Estimates, from a fitted model

For each compound: ML-estimated lattice contribution to the thermal conductivity [W/(m K)]; ML-estimated thermal conductivity λ [W/(m K)]; ML-estimated Debye temperature [K]; ML-estimated volume modulus [gigapascals]
Sr<sub>0.782</sub>S<sub>0.138</sub>Ni<sub>4</sub>Bi<sub>12.04</sub> = 0.8, 6.7, 150, 59
TaGaSe<sub>4</sub> = 2.2, 1.9, 197, 33.0
La<sub>0.8633</sub>Ca<sub>0.0267</sub>Fe<sub>4</sub>Sb<sub>12.02</sub> = 1.5, 1.8, 311, 91
CoErSb = 3.5, 2.3, 274, 104
In6Bi4PbSe16 = 0.54, 0.53, 178, 37.9
CdZrNi2Sb2 = 2.5, 2.6, 284, 98
CePtIn<sub>4.96</sub>Sn<sub>0.04</sub> = 2.2, 30, 213, 78
Bi<sub>2</sub>TeCl<sub>4</sub> = 0.64, 0.48, 151, 23.8
Ce0.364La0.546Fe4Sb11.97 = 1.4, 1.7, 306, 89
ZnBaAs<sub>2</sub> = 1.4, 1.3, 258, 49.7
TbBi1.9Ni0.666Pt0.074 (P4/nmm) = 1.6, 12, 184, 76
Ge<sub>1.01</sub>Te<sub>0.9</sub>Se<sub>0.1</sub> (R3m, no. 160) = 1.4, 1.2, 214, 36.6
GdZn<sub>3</sub>P<sub>3</sub> = 4.0, 3.4, 346, 73
Cr<sub>21.85</sub>Mo<sub>1.15</sub>C<sub>6</sub> = 11, 7.1, 592, 175
Cu<sub>3</sub>SiP<sub>7</sub> = 5.6, 3.9, 433, 92
Tl6Pb3P4S16 = 0.46, 0.56, 163, 23.7
Ag<sub>3</sub>SnSb<sub>7</sub> = 0.78, 7.7, 178, 54
Sn<sub>0.6</sub>In<sub>0.4</sub>S = 1.1, 0.9, 218, 42.0
CsAlTe<sub>2</sub> = 0.78, 1.0, 115, 13.0
Mn2.95Ga0.38Si0.62 = 8, 5.9, 448, 119
YCd2Sn2P5 = 4.5, 2.3, 280, 62
CoSi<sub>0.94</sub>Ge<sub>0.06</sub> = 7.5, 5.8, 607, 206
EuAg<sub>2</sub>Se<sub>2</sub> = 0.80, 0.8, 179, 50.1
NiSb<sub>3</sub> = 3.7, 21, 239, 88
Ca<sub>5</sub>In<sub>2</sub>N<sub>6</sub> = 4.3, 4.2, 415, 89
HoZnIr4 = 5.2, 9, 270, 229
Y0.0376Tb0.9024Fe4P12.07 = 8, 7.8, 657, 153
Sc0.4Ti0.6NbV = 12, 14, 268, 122
Tb6PrS8 = 6.0, 14, 273, 82
Cr<sub>2</sub>CsI (C2/m, no. 12) = 1.5, 1.9, 146, 19.5
CoNb<sub>0.765</sub>SbTa<sub>0.085</sub> = 3.6, 5.4, 362, 146
LiKP2 = 1.6, 2.0, 320, 26.0